{"compound": "non-crystalline SiAlLaOx (Si:Al:La = 83:12:5)", "method": "an ML model of a learned potential", "density ρ [g cm⁻³]": 2.43}
{"compound": "amorphous Al45Y28Si27 oxide", "method": "an ML model of a learned potential", "density ρ [g cm⁻³]": 3.44}
{"compound": "non-crystalline Si-Al-O-N (cation ratio Si:Al = 50:50, N/(N+O) = 0.23)", "method": "an ML model of a learned potential", "density ρ [g cm⁻³]": 2.72}
{"compound": "non-crystalline Si-Al-Y-La-O-N (cation ratio Si:Al:Y:La = 59:16:14:11, N/(N+O) = 0.06)", "method": "an ML model of a learned potential", "density ρ [g cm⁻³]": 3.31}
{"compound": "non-crystalline Mg0.47Si0.23Al0.21Ti0.09Ox", "method": "an ML model of a learned potential", "density ρ [g cm⁻³]": 2.87}
{"compound": "non-crystalline Si-Zr-Y-O-N (cation ratio Si:Zr:Y = 47:43:10, N/(N+O) = 0.19)", "method": "an ML model of a learned potential", "density ρ [g cm⁻³]": 4.05}
{"compound": "non-crystalline Al-Si-Y-O-N (cation ratio Al:Si:Y = 52:45:3, N/(N+O) = 0.1)", "method": "an ML model of a learned potential", "density ρ [g cm⁻³]": 2.73}
{"compound": "non-crystalline Si0.58Y0.42Ox", "method": "an ML model of a learned potential", "density ρ [g cm⁻³]": 3.55}
{"compound": "amorphous Se66Ti34 oxide", "method": "an ML model of a learned potential", "density ρ [g cm⁻³]": 3.86}
{"compound": "non-crystalline Si0.54Sr0.38Y0.08Ox", "method": "an ML model of a learned potential", "density ρ [g cm⁻³]": 3.48}
{"compound": "amorphous Pr58Si34Al8 oxide", "method": "an ML model of a learned potential", "density ρ [g cm⁻³]": 4.92}
{"compound": "non-crystalline Si-Mg-O-N (cation ratio Si:Mg = 90:10, N/(N+O) = 0.38)", "method": "an ML model of a learned potential", "density ρ [g cm⁻³]": 2.63}